These calculated values have been blurred a little, so none is exact.

For the barrier to long-range migration in three dimensions for the Ca–vacancy pair moving on the Zn sublattice in SeZn (2- charge state) (remark: The r2SCAN search in 128 sites also met a path whose top is at only about 1.3 eV), the approximate HSE06 value is about 1.38 eV.
Turning to Au on a lattice site neighboring Al on a lattice site in Si, the approximate HSE06 E_bind for neutral pair from neutral constituents (positive means attraction) amounts to 1.5 eV.
The entry for monolayer PdS2 on Cr(110) (remark: the sheet didn't stay whole) records the approximate r2SCAN+rVV10 work of adhesion W_adh for rigid separation as 6.07 J/m².
For the Si–vacancy pair moving on the Al sublattice in AlN (2- charge state), the approximate r2SCAN 3D migration energy Em (upper bound) is 3.7 eV.
Applied to a Ga atom occupying a Mg lattice site neighboring a B atom occupying a Mg lattice site in MgO (remark: B_Mg–Ga_Mg(-2) has rearranged away from the named sites), approximate PBE0 gives the trap level Et − Ev (0/2-) as 6.28 eV.
The approximate r2SCAN ΔEc (Si0.75Ge0.25 relative to Si) for the interface of Si0.75Ge0.25 on Si(110) (remark: the alloy is an ordered stand-in) is about 0.03 eV.
What does approximate HSE06 give for the trap level Et − Ev (+/0) of C on O's site next to La on Hf's site in HfO2 (Pca21)? about 3.42 eV.
Approximate r2SCAN (VASP, relaxed) puts the electron SBH shift for Si-site selenium within amorphous Ti0.50(Si,Ge)0.50 contacting Si0.5Ge0.5 (site 6 of wide sample 10, neighbouring atoms: 4 Ti, 2 Si) at about -0.1 eV.
We consider Ag migration by the vacancy mechanism in Cu (Fm-3m, fcc, on Cu's site, paired with a vacancy of Cu), for which the approximate r2SCAN vacancy formation energy (VFE) is 1.39 eV.
In the case of AlAs(110) grown on Na2HgO2(110), the ΔEc (AlAs relative to Na2HgO2) from approximate r2SCAN+rVV10 with HSE06 band edges is about 1.79 eV.
Modelling the Ti(10-11)/ML α-In2Se3 (tetrahedral In down) contact (remark: the sheet didn't stay whole) with approximate r2SCAN+rVV10, one finds that the work of adhesion W_adh for rigid separation is about 6.20 J/m².
As for Ge in place of Al, Ga or In at the interface of In0.5Al0.5As on In0.5Ga0.5As(001) (1.44×10¹⁴ per cm²), the E_seg (relative to bulk In0.5Ga0.5As) with approximate r2SCAN comes out at about 0.00 eV.
Next is a Zr atom occupying an Al lattice site neighboring a Ga atom occupying an Al lattice site in α-Al2O3, where approximate HSE06 puts the trap level Et − Ev (+/-) at about 7.0 eV.
For a system consisting of the In-for-Al or In-for-Ga substitution at the heterointerface of AlAs on (001)-oriented GaAs (sheet concentration of 1.56×10¹⁴ atoms/cm²), the approximate r2SCAN E_seg (relative to bulk AlAs) is about 0.03 eV.
When an O self-interstitial neighboring an Al atom occupying a La lattice site in hexagonal La2O3 (remark: the host may rearrange around Al_La–O_i(+2)) is treated with approximate PBE0, the trap level Et − Ev (2+/+) is 1.3 eV.
